Approximate values from a learned model for real and hypothetical materials

Crystal; Functional; Remark; Young's modulus [GPa]
FeScGaB glass (atomic ratio Fe:Sc:Ga:B = 72:8:8:12); ML-r2SCAN; "a learned potential made the glass; the modulus is about 15% above a fully relaxed glass's"; 130
amorphous Si70C20O10 at 2.555 g/cm³; ML-r²SCAN+rVV10; a learned potential made the glass; 157
PTe glass (atomic ratio P:Te = 52:48); ML-r²SCAN+rVV10; a learned potential made the glass; 22
GeSbTe glass (atomic ratio Ge:Sb:Te = 20:37:43); ML-r²SCAN+rVV10; a learned potential made the glass; 25
Al12.9Hf12.1Mg11Ti3.1O60.9 glass; ML-r²SCAN+rVV10; a learned potential made the glass; 140
AsTeSe glass (atomic ratio As:Te:Se = 4:25:71); ML-r²SCAN+rVV10; a learned potential made the glass; 14
amorphous Si66Ta34 oxynitride with 12% N; ML-r²SCAN+rVV10; a learned potential made the glass; 82
amorphous Al66Ir25Ti9 oxide; ML-r²SCAN+rVV10; a learned potential made the glass; 137